crystal & symmetry & method & highest phonon frequency [cm-1] \\
\hline
Ta7Au6 & No. 166 & ML-r2SCAN meta-GGA & 213 \\
RaSiGeP2 & No. 14 & ML-r2SCAN+rVV10 & 492 \\
Na2FeGeO4 & P21/m & ML-r2SCAN+U & 821 \\
LiHoSe2 & No. 166 & ML-r2SCAN meta-GGA & 295 \\
MgGeN2 & No. 122 & ML-r2SCAN meta-GGA & 819 \\
PbNiPuO6 & No. 163 & ML-r2SCAN+U & 673 \\
Sb3AsS6 & No. 160 & ML-r2SCAN+rVV10 & 335 \\
LaAgZnAs2 & No. 156 & ML-r2SCAN meta-GGA & 208 \\
LiH2PO4 & No. 33 & ML-r2SCAN meta-GGA & 3120 \\
Y2Sn(IO3)6 & No. 148 & ML-r2SCAN meta-GGA & 829 \\
LaFe2Au2 & I4/mmm & ML-r2SCAN meta-GGA & 220 \\
Cu2MgSiTe4 & I-42m & ML-r2SCAN+rVV10 & 360 \\